Estimated by a model fitted to DFT

1. hexagonal GeO2, Li–Si complex (Li(Ge)–Si(Ge)): ML-estimated HSE complex binding energy (positive = bound) for (Li(Ge)–Si(Ge))^{•} from Li(Ge)^{•} + Si(Ge)^{×} 0.56 eV
2. m-HfO2, Sn on the Hf site complexed with an interstitial vanadium atom: estimated HSE complex binding energy (positive = bound) for Fermi level at the host's own trapped hole's level 0.24 eV
3. wurtzite GaN in P63mc, No. 186, K–Cu complex (K(Ga)–Cu(i)): surrogate HSE (remark: shallow levels aren't counted) E_c − ε(+1/0) 2.62 eV
4. HfZrO4 in Pc, Ge on Hf's site next to Ta on Hf's site, an ordered alloy: estimated HSE (remark: shallow levels aren't counted) ε(+2/+1) − E_v 0.48 eV
5. bixbyite In2O3 in Ia-3, S on O's site next to W on In's site: ML-estimated HSE complex binding energy (positive = bound) for (S(O)–W(In))^{•••} from S(O)^{×} + W(In)^{•••} -0.03 eV
6. theta-Al2O3, Al vacancy complexed with an interstitial vanadium atom: ML-predicted HSE complex binding energy (positive = bound) for neutral defects 10.21 eV
7. wurtzite AlN in P63mc, No. 186, Fe–vacancy complex (Fe(Al)–V(N)): estimated HSE (remark: shallow levels aren't counted) ε(+2/+1) − E_v 1.16 eV
8. alpha-quartz SiO2 in P3221, C on Si's site next to interstitial vanadium (V, which isn't a vacancy): ML-predicted HSE complex binding energy (positive = bound) for (C(Si)–vanadium(i))′′ from C(Si)^{×} + vanadium(i)′ + e⁻ 2.85 eV